Q: What does ML-r²SCAN give for cubic ZrNi3Sn10Rh8(100) surface in Pm-3m?
A: The surface energy is 0.94 J/m².